Surrogate-model predictions for real and hypothetical materials (not simulated directly).

ML-r2SCAN+rVV10 with HSE06 band edges run on Zr (0001)/In₂O₃ (0001) (corundum structure) finished: Schottky barrier Φn = -0.65 eV
ML-r²SCAN run on Gd₃Ti₂Ge₃W₁₄ (P-6m2, No. 187) finished: bulk modulus B0 = 200 GPa
ML-r2SCAN+rVV10 run on Sr₂BiInS₅ (R-3m, No. 166), T/K = 300 finished: kL (no isotope scattering) = 2.20 W m-1 K-1
ML-HSE06 + SOC run on Zn₀.₇₅Cd₀.₂₅S₀.₇₅Te₀.₂₅/Al₀.₉₃₇₅Ga₀.₀₆₂₅As heterojunction grown on AlAs₀.₈₇₅Sb₀.₁₂₅(001) (remark: this method failed a lab check) finished: conduction-band edge of Al₀.₉₃₇₅Ga₀.₀₆₂₅As above that of Zn₀.₇₅Cd₀.₂₅S₀.₇₅Te₀.₂₅ = 0.35 eV
ML-r²SCAN run on C13H13NO4 (P-1), H and N on each other's sites, charge: 0 finished: formation energy of a pair of neighbouring anti-site defects = 1.37 eV
ML-r²SCAN run on Pd₂PTe₃ (P-3m1, No. 164) finished: G-modulus = 17.4 GPa
ML-HSE06 run on In₂Ti₂O₇ (C2/m, No. 12), sulfur-on-oxygen substitution (S(O)) (remark: further charges may be stable) finished: (1+/0) donor level above the valence band = 1.86 eV
ML-r²SCAN run on Sn (Im-3m, No. 229), dilute Te impurity finished: solution energy relative to the elemental solute = -0.10 eV